# Learned estimates of DFT results

Compound; Functional; Remark; Electron injection barrier [eV]
amorphous Tb2O3/3C-SiC interface; ML-r²SCAN with hybrid band edges; "a learned potential made the glass; this method failed a lab check; 4f levels left out"; 2.57
amorphous Si0.5Sm0.5O1.27N0.32/1L MoS2 interface; ML-r²SCAN with hybrid band edges; "a learned potential made the glass; this method failed a lab check; 4f levels left out"; 2.88
amorphous Sc0.5Tb0.5O1.09N0.27/GaN interface; ML-r²SCAN with hybrid band edges; "a learned potential made the glass; this method failed a lab check; 4f levels left out"; 1.21
amorphous SiO1.71P0.19/GaN interface; ML-r²SCAN with hybrid band edges; "a learned potential made the glass; this method failed a lab check"; 4.11
amorphous YTaO4/InGaAs2 interface; ML-r²SCAN with hybrid band edges; "a learned potential made the glass; this method failed a lab check"; 2.50
amorphous Ti0.6Si0.4O2/GaP interface; ML-r²SCAN with hybrid band edges; "a learned potential made the glass; this method failed a lab check"; 0.79
amorphous Zr0.6Si0.4O1.71N0.19/1L WS2 interface; ML-r²SCAN with hybrid band edges; "a learned potential made the glass; this method failed a lab check"; 1.50
amorphous Ba0.8La0.2O1.1/SiGe interface; ML-r²SCAN with hybrid band edges; "a learned potential made the glass; this method failed a lab check"; 1.20
amorphous Y0.9Sm0.1O1.5/GaN interface; ML-r²SCAN with hybrid band edges, after melting in r²SCAN; "this method failed a lab check; 4f levels left out"; 1.32
amorphous LaNbO4 on GaP; ML-r²SCAN with hybrid band edges; "a learned potential made the glass; this method failed a lab check"; 0.82
amorphous Ba0.6Mg0.4O0.73N0.18 on monolayer MoS2; ML-r²SCAN with hybrid band edges; "a learned potential made the glass; this method failed a lab check"; 2.08
amorphous Ga0.7Ba0.3O1.35/4H-SiC interface; ML-r²SCAN with hybrid band edges; "a learned potential made the glass; this method failed a lab check"; -0.38
amorphous Sn0.7Ti0.3O2/GaN interface; ML-r²SCAN with hybrid band edges; "a learned potential made the glass; this method failed a lab check"; -0.33
amorphous B2Hf2O7/InGaP2 interface; ML-r²SCAN with hybrid band edges; "a learned potential made the glass; this method failed a lab check"; 2.72
amorphous Nb2S5/1L MoS2 interface; ML-r²SCAN with hybrid band edges; "a learned potential made the glass; this method failed a lab check"; 0.70
amorphous Al0.6Si0.4O0.38N0.88/SiGe3 interface; ML-r²SCAN with hybrid band edges; "a learned potential made the glass; this method failed a lab check"; 2.08
amorphous Nd0.6Sc0.4O1.29N0.14/4H-SiC interface; ML-r²SCAN with hybrid band edges; "a learned potential made the glass; this method failed a lab check; 4f levels left out"; 0.12
amorphous Zr0.9Sc0.1O1.95/GaN interface; ML-r²SCAN with hybrid band edges; "a learned potential made the glass; this method failed a lab check"; 1.35
amorphous Si0.7Ti0.3O2 on InAlAs2; ML-r²SCAN with hybrid band edges; "a learned potential made the glass; this method failed a lab check"; 1.63
amorphous La0.6Ca0.4O1.3/4H-SiC interface; ML-r²SCAN with hybrid band edges; "a learned potential made the glass; this method failed a lab check"; -0.27
amorphous Ti0.6Al0.4O0.72N0.72/GaAs interface; ML-r²SCAN with hybrid band edges; "a learned potential made the glass; this method failed a lab check"; 0.46
amorphous LaO0.91N0.39/SiGe interface; ML-r²SCAN with hybrid band edges; "a learned potential made the glass; this method failed a lab check"; 0.97
amorphous La0.6Nd0.4O1.5/GaN interface; ML-r²SCAN with hybrid band edges; "a learned potential made the glass; this method failed a lab check; 4f levels left out"; 1.55
amorphous Si0.8Nd0.2O1.9/1L WS2 interface; ML-r²SCAN with hybrid band edges; "a learned potential made the glass; this method failed a lab check; 4f levels left out"; 2.46
amorphous ScO0.91N0.39/Ge interface; ML-r²SCAN with hybrid band edges; "a learned potential made the glass; this method failed a lab check"; 1.91
amorphous Al2Ti2O7/InGaAs2 interface; ML-r²SCAN with hybrid band edges; "a learned potential made the glass; this method failed a lab check"; 1.91
amorphous Hf0.6Dy0.4O1.54N0.17 on GaN; ML-r²SCAN with hybrid band edges; "a learned potential made the glass; this method failed a lab check; 4f levels left out"; 1.57
amorphous Tb0.6Ge0.4O1.7/GaN interface; ML-r²SCAN with hybrid band edges; "a learned potential made the glass; this method failed a lab check; 4f levels left out"; 1.42
amorphous Lu0.5Hf0.5O1.5N0.17/Ge interface; ML-r²SCAN with hybrid band edges; "a learned potential made the glass; this method failed a lab check"; 2.58
amorphous Ba0.9Al0.1O1.05/GaN interface; ML-r²SCAN with hybrid band edges; "a learned potential made the glass; this method failed a lab check"; 0.92
amorphous La0.6Hf0.4O1.46N0.16 on InAlAs2; ML-r²SCAN with hybrid band edges; "a learned potential made the glass; this method failed a lab check"; 1.81
amorphous Ta0.8Tb0.2O2.3 on InAs; ML-r²SCAN with hybrid band edges; "a learned potential made the glass; this method failed a lab check; 4f levels left out"; 2.79